Machine-learning estimates, not calculations

{"formula": "polar orthorhombic HfO2", "case": "Co atom at an interstitial site beside Al at a Hf site", "xc": "surrogate HSE06", "complex binding energy, Al_Hf(-1) + Co_i(+3) → Al_Hf–Co_i(+2) [eV]": 1.67}
{"formula": "zinc-blende CdTe", "case": "As substituting for Te next to interstitial N", "xc": "ML-HSE06", "remark": "shallow levels aren't counted", "E(+1/0) − E_VBM [eV]": 0.36}
{"formula": "Si-I", "case": "nearest-neighbour configuration of Na substituting for Si and Sn on the Si sublattice", "xc": "estimated HSE06", "Fermi-level-dependent binding energy at mid-gap [eV]": 0.41}
{"formula": "β-Si3N4", "case": "Ta substituting for Si and one Ca atom in place of a host Si atom on neighbouring sites", "xc": "ML-predicted HSE06", "remark": "shallow levels aren't counted", "ε(-1/-2) − E_V [eV]": 4.92}
{"formula": "TiO2", "sg": "I41/amd", "case": "F(i) with charge +1, anatase", "xc": "surrogate HSE06", "long-range migration barrier [eV]": 1.97}
{"formula": "baddeleyite (ZrO2)", "case": "first-neighbour pair formed by a vacancy on the Zr sublattice and Na on the Zr sublattice", "xc": "ML-estimated HSE06", "remark": "shallow levels aren't counted", "thermodynamic -1/-3 level above the valence band [eV]": 1.82}
{"formula": "bixbyite In2O3", "case": "Re on In's site next to W on In's site", "xc": "ML-HSE06", "remark": "shallow levels aren't counted", "transition level above valence band (+6/+4) [eV]": 1.22}
{"formula": "theta-Al2O3", "sg": "C2/m", "case": "Ni on Al's site next to Zr on Al's site", "xc": "ML-HSE06", "binding energy (positive if they attract) (Ni_Al(-2) + Zr_Al(-1) → Ni_Al–Zr_Al(-3)) [eV]": -0.05}
{"formula": "alpha-quartz SiO2", "case": "Te substituting for O paired with a missing Si atom", "xc": "estimated HSE06", "remark": "shallow levels aren't counted", "+1/0 level below the conduction band minimum [eV]": 5.13}
{"formula": "zinc-blende ZnS", "case": "interstitially diffusing Zr [0]", "xc": "surrogate HSE06", "diffusion barrier [eV]": 1.15}
{"formula": "bixbyite Y2O3", "case": "N_O-N_O pair", "xc": "ML-HSE06", "remark": "shallow levels aren't counted", "0/-2 level, VBM-referenced [eV]": 3.04}
{"formula": "α-gallium mononitride", "case": "substitutional B impurity at the Ga site neighboring the vanadium interstitial", "xc": "ML-estimated HSE", "binding energy (B_{Ga}× + vanadiumᵢ× ⇌ (B_{Ga}-vanadiumᵢ)×, positive if bound) [eV]": 1.29}
{"formula": "2H-MoS2", "sg": "P63/mmc", "case": "nearest-neighbor pair of a P_S substitution and indium replacing a molybdenum atom", "xc": "ML-HSE06", "charge-neutral pair binding energy [eV]": 0.36}
{"formula": "HfZrO4", "sg": "Pc", "case": "vacancy of Hf next to interstitial N, an ordered alloy", "xc": "surrogate HSE06", "complex binding energy, v_Hf(-4) + N_i(+2) → v_Hf–N_i(-2) [eV]": 3.77}
{"formula": "rhombohedral LaAlO3", "case": "complex of a single Re atom replacing Al and Si substituting for La at nearest-neighbour separation", "xc": "ML-estimated HSE06", "remark": "shallow levels aren't counted", "position of the +5/+4 level above the VBM [eV]": 1.97}
{"formula": "4H-SiC", "case": "Mg on the C sublattice next to a single N interstitial", "xc": "ML-HSE06", "binding energy of the pair in charge state +2 [eV]": 2.06}